Values estimated by a neural network for real and hypothetical materials.

We ran ML-r2SCAN on rhombohedral Al3RuO6 in R-3, no. 148 and found that its shear modulus is 138 GPa. We ran ML-r2SCAN on cubic SrCoNiB4 in Pm-3n, no. 223 and found that its shear modulus is 115 GPa. We ran ML-r2SCAN on B2 PrCd and found that its shear modulus is 20.4 GPa. We ran ML-r2SCAN on Zn3Ni24Si5 in P21/c and found that its shear modulus is 88 GPa. We ran ML-r2SCAN+rVV10 on trigonal ordered Mg0.2Hg0.8S in P3m1, no. 156 and found that its shear modulus is 14.2 GPa. We ran ML-r2SCAN+rVV10 on orthorhombic K2LiAlBi2 in Ibam, no. 72 and found that its shear modulus is 13.9 GPa. We ran ML-r2SCAN on monoclinic Ni4SiB4 in P2_1/c, no. 14 and found that its shear modulus is 94 GPa. We ran ML-r2SCAN on orthorhombic Ca5Zr4Si6 in Immm, no. 71 and found that its shear modulus is 42.8 GPa.